formula	theory	remark	electron injection barrier [eV]
orthorhombic LaRh(010)/monoclinic ScTaO4(11-1) contact, fit 2	ML-r2SCAN+rVV10 with HSE06 band edges	this method failed a lab check	1.10